These calculated values have been blurred a little, so none is exact

[approximate HSE06] monoclinic HfO2, Mg_Hf-V_O pair: transition level above valence band (-1/-2) = 5.25 eV
[approximate HSE06] Hf0.5Zr0.5O2 in hafnia's polar orthorhombic form, with Hf and Zr in alternate (001) planes, one La atom in place of a host Zr atom as a nearest neighbour of one Sc atom in place of a host Hf atom: energy of the 0/-2 transition above the valence band top = 0.99 eV
[approximate HSE06] hexagonal GaN, F interstitial beside Mn substituting for Ga (remark: Mn_Ga–F_i can rearrange into a lower defect): ε(+1/0) − E_V = 0.71 eV